Learned estimates of DFT results for known or invented materials (not first-principles results)

Within ML-r²SCAN with HSE06 band edges, PdTe on 6H-SiC(0001) (remark: this method failed a lab check) is found to have an Ec − EF at the interface of 0.99 eV.

Within ML-DFT-r2SCAN, Rh3V2Se10 [P42/mnm] is found to have a shear modulus of 33.7 GPa.

C22F14 [C2/m] was studied in ML-DFT-r2SCAN, where its total (electronic + ionic) dielectric constant equals 4.01.

A dilute solid solution of iron in bcc Ta was studied in ML-DFT-r2SCAN, where its E_sol relative to the pure solute element equals 0.37 eV.

a niobium monoxide (110)/cubic gallium nitride (110) stack was studied in ML-r²SCAN+rVV10 with HSE06 band edges (remark: this method failed a lab check), where its Ec − EF at the interface equals 0.51 eV.

Within ML-r²SCAN+rVV10, Pnma Co2Si(100) on Pnma LaYO3(100) (remark: this method failed a lab check) is found to have a work of separation of 2.16 J/m^2.

the GaAsP (P fraction 0.5)/SiGe (Ge fraction 0.40625) interface (substrate: Ge(001)) was studied in ML-HSE06 with spin–orbit coupling (remark: this method failed a lab check), where its valence band offset Ev(GaAs0.5P0.5) − Ev(Si0.59375Ge0.40625) equals -0.27 eV.

PrPt4Sn6 [I-42m] was studied in ML-DFT-r2SCAN, where its formation energy from the elements equals -0.60 eV/atom.

Within ML-HSE06 with spin–orbit coupling, the AlGaAs (Al fraction 0.125)/Al0.3125Ga0.6875As0.625P0.375 interface (substrate: GaAs(001)) (remark: this method failed a lab check) is found to have a valence band offset Ev(Al0.125Ga0.875As) − Ev(Al0.3125Ga0.6875As0.625P0.375) of 0.22 eV.

Within ML-r²SCAN+rVV10, the C3H8Br5Hf2NaO2Os (101) surface [P-1] (from the bulk band edges) is found to have an IP of 5.40 eV.

A N-on-O substitution in Sc2O3 (scandium oxide) [P6_3/m] was studied in ML-DD-RSH-CAM (remark: further charges may be stable), where its (-/0) thermodynamic transition level above the valence band edge equals 3.26 eV.

I in Ni at 500 K was studied in ML-DFT-r2SCAN, where its segregation free energy at grain boundaries (ΔF_seg) equals -1.34 eV.

Within ML-r²SCAN, quasi-harmonic to first order, Hf2NbAl [Cmcm] is found to have an αV/3 at 300 K (r2SCAN) of 7.5 10⁻⁶/K.

Within ML-DFT-r2SCAN, Sr3AgBiO6 (strontium silver bismuth oxide) [P-1] is found to have a hole mass of 3.9 m_e.

Nb2O5 [P21/c] was studied in ML-DFT-r2SCAN, where its predicted band gap equals 3.00 eV.

Within ML-DFT-r2SCAN, the intermetallic Ba3Pd4Bi4 (015) surface [Immm] is found to have a surface energy of 0.57 J/m^2.